Properties predicted by machine learning for materials that may not exist (not first-principles results):

Calculations on Nd3As2Se (Immm) with ML-r²SCAN yield a K_0 of 77 GPa.

Calculations on Sn2HfSe4 (C2/m) with ML-r²SCAN+rVV10 yield a K_0 of 26.2 GPa.

With ML-r²SCAN, we obtain for Hg8Ir8O27 (P-4m2) a K_0 of 177 GPa.

With ML-r²SCAN, we obtain for Ta3HfTe2 (Pmma) a K_0 of 47.9 GPa.